# Estimates from a network trained on simulations for materials that may not exist

According to ML-OFR2, LaRuZn2 (P21/m, No. 11) has a magnetic polarization J of 0.027 T.